Surrogate-model predictions

When Pd (100) [Fm3̄m] on a Li₃As (0001) [P6₃/mmc] substrate is calculated with surrogate r²SCAN+rVV10 (remark: this method failed a lab check: work of separation), the work of separation (WoS) is 2 J m-2.

When ThSe (100) [Fm3̄m] on a NdCd (100) [Pm3̄m] substrate is calculated with surrogate r²SCAN+rVV10, the work of separation (WoS) is 1.4 J m-2.

We ran surrogate r²SCAN+rVV10 on the sinoite-type Si₂N₂O (110)–Mo (110) interface (remark: this method failed its lab check) and found that its interfacial cleavage energy is 2.5 J m-2.

We ran surrogate r²SCAN+rVV10 on P63/mmc Mg(0001) on Cmcm NiB(010) and found that its work of separation (WoS) is 2.5 J m-2.